Estimated by a model fitted to DFT

{"compound": "GaSb", "space_group": "F-43m", "system": "Sc migration by the vacancy mechanism, zinc-blende, on Ga's site, paired with a vacancy of Ga, charge +3", "method": "ML-HSE06", "migration barrier [eV]": 1.72}
{"compound": "ZnS", "space_group": "F-43m", "system": "Pd migration by the interstitial mechanism, zinc-blende, charge +2", "method": "estimated r2SCAN", "migration barrier [eV]": 0.84}
{"compound": "zinc blende ZnSe", "system": "interstitial P diffusion, neutral charge state", "method": "ML-predicted r2SCAN", "migration barrier [eV]": 0.69}
{"compound": "θ-aluminium oxide", "system": "interstitial Cr diffusion, 1+ charge state", "method": "surrogate HSE06", "migration barrier [eV]": 0.43}
{"compound": "rutile germanium oxide", "system": "interstitial N diffusion, 3+ charge state", "method": "ML-estimated r2SCAN", "migration barrier [eV]": 1.09}
{"compound": "zinc blende aluminium arsenide", "system": "interstitial Ta diffusion, 5+ charge state", "method": "ML-HSE06", "migration barrier [eV]": 2.4}
{"compound": "SiC", "space_group": "F-43m", "system": "Cu migration by the vacancy mechanism, 3C, on Si's site, paired with a vacancy of Si, charge 0", "method": "surrogate r2SCAN", "migration barrier [eV]": 3.98}